At the ML-DFT-r2SCAN level, Zn7Al2As2S7 in F222 shows a formation energy of -0.87 eV per atom.